Output of a DFT surrogate for materials that may not exist:

Calculations on the cubic BAs(110)/cubic BaS(100) interface with ML-r2SCAN+rVV10 with HSE06 band edges yield a VBO (BAs relative to BaS) of 0.56 eV. With ML-r2SCAN+rVV10 with HSE06 band edges, we obtain for the orthorhombic Sb2Se3(100)/hexagonal InGaO3(10-12) interface a VBO (Sb2Se3 relative to InGaO3) of 2.79 eV. With ML-r2SCAN+rVV10 with HSE06 band edges, we obtain for the monoclinic LaTaO4(001)/tetragonal ZnP2(001) interface a VBO (LaTaO4 relative to ZnP2) of -2.62 eV. Calculations on the trigonal ZrS2(0001)/cubic Lu2O3(110) interface with ML-r2SCAN+rVV10 with HSE06 band edges yield a VBO (ZrS2 relative to Lu2O3) of -0.17 eV. With ML-r2SCAN+rVV10 with HSE06 band edges, we obtain for the δ-ZnCl2(100)/TiO2(100) [P42/mnm] interface a VBO (ZnCl2 relative to TiO2) of 0.04 eV. Calculations on Pbcm TlF(100) on R-3m NaInSe2(01-12) with ML-r2SCAN+rVV10 with HSE06 band edges yield a VBO (TlF relative to NaInSe2) of 0.43 eV. With ML-r2SCAN+rVV10 with HSE06 band edges, we obtain for the orthorhombic SrZrO3(001)/rhombohedral Ba3W2O9(01-12) interface a VBO (SrZrO3 relative to Ba3W2O9) of 0.36 eV. Calculations on the orthorhombic HfGeTe4(010)/cubic MgSe(100) interface with ML-r2SCAN+rVV10 with HSE06 band edges yield a VBO (HfGeTe4 relative to MgSe) of 0.66 eV. With ML-r2SCAN+rVV10 with HSE06 band edges, we obtain for F-43m InSb(100) on P63/mmc MoSe2(0001), fit 2 a VBO (InSb relative to MoSe2) of 1.01 eV. With ML-r2SCAN+rVV10 with HSE06 band edges, we obtain for the tetragonal GeO2(100)/trigonal CdAs2O6(10-10) interface a VBO (GeO2 relative to CdAs2O6) of 0.76 eV. Calculations on the rhombohedral TlSbTe2(10-14)/cubic InP(110) interface with ML-r2SCAN+rVV10 with HSE06 band edges yield a VBO (TlSbTe2 relative to InP) of 0.72 eV. With ML-r2SCAN+rVV10 with HSE06 band edges, we obtain for the α-Mg3Sb2(0001)/tetragonal ZrO2(101) interface a VBO (Mg3Sb2 relative to ZrO2) of 4.61 eV.